CrNb₂₁O₁₇ (#123) by ML-DFT (r2SCAN) -> B0 246 GPa
AlCuF₄Zn₂ (#121) by ML-DFT (r2SCAN) -> static dielectric constant 9
AlCu₃(1 0 0) slab (#59) by ML-r2SCAN+rVV10 -> work function 5.0 eV
MnAs₂S₄ in bilayer form by ML-r2SCAN+rVV10 (remark: this method failed a lab check) -> reversible work of separation per unit interface area 0.30 J/m²
a-Al₂O₃ with an Ir₃Al overlayer, with 4.5 interfacial O atoms per nm² by ML-DFT (r2SCAN) (remark: a learned potential made the glass) -> work of separation with slabs frozen at the interface geometry 2.6 J/m²
Ga₅₃O (#216) by ML-hybrid DFT (HSE06) -> estimated band gap 0.0 eV
NbNi₃ on an InGaAs₂(001) substrate by ML-DFT (r2SCAN) -> specific interfacial energy 0.9 J/m²
CdCu₂GeO₄ (#121), vacant cadmium site (Va_{Cd}) by ML-r2SCAN+rVV10 with HSE06 band edges (remark: further charges may be stable) -> ε(-/0) − Ev 0.2 eV
HfSi(210) covered by Tl(0001) by ML-r2SCAN+rVV10 (remark: this method failed a lab check) -> interfacial cleavage energy 1.3 J/m²
amorphous Te₀.₅₃Ge₀.₁₉S₀.₁₈Si₀.₁ by ML-r2SCAN+rVV10 (remark: a learned potential made the glass) -> mass per unit volume 4.5 g/cm^3
amorphous Al47As38La12Sr3 oxide by ML-DFT (r2SCAN) (remark: a learned potential made the glass) -> estimated electronic gap counting tail states 3.8 eV
β-Al₁.₅In₀.₅O₃–β-AlIn₀.₂₅Ga₀.₇₅O₃ heterointerface (substrate: β-Al₀.₅In₀.₂₅Ga₁.₂₅O₃(001)) by an ML model of a dielectric-dependent hybrid+SOC (remark: this method failed a lab check) -> conduction band offset (β-AlIn₀.₂₅Ga₀.₇₅O₃ relative to β-Al₁.₅In₀.₅O₃) -0.3 eV
Pb3Ta4O12 (Im-3m) by ML-DFT (r2SCAN) -> formation energy per atom -2.5 eV per atom
Cs₄O₈TcY₂ (#14) by ML-DFT (r2SCAN) (remark: without LO-TO splitting) -> highest phonon wavenumber at q = 0 (without LO–TO splitting) 733 1/cm
PtBi on a GaP(001) substrate by ML-DFT (r2SCAN) -> specific interfacial energy 0.7 J/m²
F₆NpSn (#148) by ML-r2SCAN+rVV10 -> valence-band hole effective mass 3.1 m_e